Crystal & Space group & Theory & Speed of sound (longitudinal) [km/s] \\
\hline
LuCrGeSb & P4$_2$/mmc & ML-r2SCAN & 3.99 \\
HfTi3Bi4 & R3m & ML-r2SCAN & 3.70 \\
C$_9$H$_{18}$ClSb & P2$_1$ & ML-r2SCAN+rVV10 & 3.10 \\
Ti7MnC8 & Fm-3m & ML-r2SCAN & 10.08 \\
nickel hafnium nitride NiHf$_2$N$_2$ & I4/mmm & ML-r2SCAN & 6.01 \\
barium tin zirconium oxide Ba$_4$Sn$_3$ZrO$_{12}$ & R$\bar{3}$m & ML-r2SCAN+U & 6.11 \\
Ba2YbVO6 & Fm-3m & ML-r2SCAN & 6.09 \\
Ta2ZrCoCu2Al3 & C2/m & ML-r2SCAN & 5.72 \\
Sr2GeZrO6 & Fm-3m & ML-r2SCAN & 7.55 \\
Ba2Mg3Hf4Al & P-4m2 & ML-r2SCAN & 3.52 \\
gold cobalt oxide AuCoO$_3$ & Pnma & ML-r2SCAN+U & 5.61 \\
ScMn6Bi6 & P6/mmm & ML-r2SCAN & 3.17 \\